Estimates for ideal, clean interfaces

| Compound | Method | Remark | Work of separation [J/m²] |
|---|---|---|---|
| V(110) on ZrSiO4(101) (zircon structure) | surrogate r2SCAN+rVV10 | this method failed a lab check: a work of adhesion's change between two substrates | 1.97 |
| trigonal Hf2N2S (01-11) covered by orthorhombic Co2Si (100) | surrogate r2SCAN+rVV10 | this method failed a lab check: work of separation | 2.49 |
| Cmcm TiSi2(021) on Pm-3m CoGa(110) | surrogate r2SCAN+rVV10 | - | 2.77 |
| P-6m2 ZrTe(11-20) on C2/m As2Te3(100) | surrogate r2SCAN+rVV10 | this method failed a lab check: work of separation | 1.06 |
| cubic ZrRu (100) covered by TiSi2 (001) (Cmcm) | surrogate r2SCAN+rVV10 | - | 4.53 |
| tetragonal ZnSnP2 (100) covered by tetragonal Cu2CdGeSe4 (001) | surrogate r2SCAN+rVV10 | - | 0.42 |
| Ce (001)/YVO4 (100) interface | surrogate r2SCAN+rVV10 | this method failed a lab check: a work of adhesion's change between two substrates | 1.78 |
| hexagonal Ru (10-11) covered by hexagonal VB2 (10-12) | surrogate r2SCAN+rVV10 | - | 4.89 |
| hexagonal YCu5 (10-10) covered by L12 NbRh3 (100) | surrogate r2SCAN+rVV10 | - | 3.91 |
| cubic NaCl (100) covered by delafossite PtCoO2 (0001) | surrogate r2SCAN+rVV10 | this method failed a lab check: work of separation | 1.07 |
| Li(110) on Ti2N(110) (anti-rutile structure) | surrogate r2SCAN+rVV10 | this method has passed no lab check, and failed one on pairs that react | 1.95 |
| tetragonal CuGaS2 (110) covered by spinel MgSc2S4 (110) | surrogate r2SCAN+rVV10 | - | 0.67 |
| orthorhombic Ti6Ge5 (010) covered by cubic YbHg (100) | surrogate r2SCAN+rVV10 | - | 2.32 |
| cubic LaP (100) covered by cubic V3Si (100) | surrogate r2SCAN+rVV10 | this method failed a lab check: work of separation | 2.04 |
| tetragonal MoO2 (101) covered by orthorhombic PdGe (011) | surrogate r2SCAN+rVV10 | - | 1.46 |
| rhombohedral RbYS2 (10-14) covered by trigonal SiTe2 (10-10) | surrogate r2SCAN+rVV10 | this method failed a lab check: work of separation | 0.3 |
| P4/mmm MnPd(110) on Fm-3m LaH2(110) | surrogate r2SCAN+rVV10 | - | 1.91 |
| chalcopyrite CaGeN2 (001) covered by tetragonal Pd4Se (100) | surrogate r2SCAN+rVV10 | this method failed a lab check: work of separation | 2.63 |
| Fd-3m LaNi2(111) on Fm-3m Al(111) | surrogate r2SCAN+rVV10 | - | 2.56 |
| Pnma Co2Si(101) on P63/mmc Cr2AlC(0001) | surrogate r2SCAN+rVV10 | - | 5.39 |
| Co (0001)/Sr-terminated SrZrO3 (010) interface | surrogate r2SCAN+rVV10 | this method failed a lab check: a work of adhesion's change between two substrates | 1.22 |
| hexagonal YCu5 (0001) covered by C40 TaGe2 (0001) | surrogate r2SCAN+rVV10 | - | 3.67 |
| Pm-3m RuAl(110) on C2/m As2Te3(100) | surrogate r2SCAN+rVV10 | this method failed a lab check: work of separation | 1.04 |
| xenotime TbPO4 (110) covered by bcc W (100) | surrogate r2SCAN+rVV10 | this method failed a lab check: work of separation | 1.76 |
| tetragonal Ir3Si (110) covered by orthorhombic CaAg (001) | surrogate r2SCAN+rVV10 | - | 3.25 |
| hexagonal Zr5Al3C (10-11) covered by hcp Lu (10-11) | surrogate r2SCAN+rVV10 | - | 3.02 |
| rhombohedral RbHoSe2 (0001) covered by SiC (100) (F-43m) | surrogate r2SCAN+rVV10 | - | 0.34 |
| ε-GaSe (0001) covered by rock-salt CdO (100) | surrogate r2SCAN+rVV10 | - | 0.45 |
| Pbcn W2C(101) on P63/mmc InSe(0001) | surrogate r2SCAN+rVV10 | this method failed a lab check: work of separation | 1.71 |
| Zn(0001) on TiN(001) (rock salt structure) | surrogate r2SCAN+rVV10 | this method has passed no lab check, and failed one on pairs that react | 1.12 |
| Fm-3m Ag(110) on C2/c Cu6Sn5(001) | surrogate r2SCAN+rVV10 | - | 1.91 |
| Pt (001)/B-terminated AlB2 (0001) interface | surrogate r2SCAN+rVV10 | this method has passed no lab check, and failed one on pairs that react | 3.76 |